Estimated by a model fitted to DFT

Task: estimate the ML-predicted HSE06 result for Ru migration by the vacancy mechanism in SiC (F-43m) (3C, on C's site, paired with a vacancy of C, charge -1).
Answer: migration barrier 4.65 eV

Task: estimate the ML-predicted HSE06 result for chromium interstitial migration in monoclinic ZrO₂ (P2₁/c) (neutral).
Answer: migration barrier 2.37 eV

Task: estimate the ML-estimated HSE06 result for the bromine–potassium complex (Br_O–Kᵢ) in HfO₂ (Pca2₁).
Answer: binding energy (positive if they attract) (Fermi level at the host's own trapped hole's level) -0.27 eV

Task: estimate the surrogate HSE06 result for the copper–oxygen complex (Cuᵢ–Oᵢ) in α-quartz SiO₂ (P3₂21) (remark: shallow levels aren't counted).
Answer: transition level above valence band (+2/+1) 0.74 eV

Q: What does ML-predicted HSE06 give for a pair made of carbon in an interstitial position and vanadium in an interstitial position in Si-I (remark: shallow levels aren't counted)?
A: The transition level below conduction band (+1/0) is 0.37 eV.

Q: What does ML-HSE06 give for the manganese–vacancy complex (MnAl–VAl) in alpha-Al₂O₃ (R3̄c) (remark: shallow levels aren't counted)?
A: The transition level above valence band (-2/-3) is 3.57 eV.

Task: estimate the ML-predicted HSE06 result for the tungsten–fluorine complex (W_Al–Fᵢ) in rhombohedral LaAlO₃ (remark: shallow levels aren't counted).
Answer: transition level above valence band (0/-1) 4.62 eV

Q: What does ML-r2SCAN give for ruthenium interstitial migration in diamond-cubic Ge (Fd3̄m) (+4 charge state)?
A: The migration barrier is 1.21 eV.

Q: What does estimated HSE06 give for the vacancy–nickel complex (V_Ga–Niᵢ) in α-GaN?
A: The binding energy (positive if they attract) (v_Ga(-1) + Ni_i(+1) → v_Ga–Ni_i(0)) is 3.5 eV.

Task: estimate the surrogate HSE06 result for the gallium–silicon complex (GaN–SiAl) in 2H-AlN (remark: shallow levels aren't counted).
Answer: transition level above valence band (+5/+4) 0.43 eV

Task: estimate the surrogate HSE06 result for Hf on B's site next to Sn on B's site in h-BN (P63/mmc) (remark: shallow levels aren't counted).
Answer: transition level above valence band (0/-1) 4.59 eV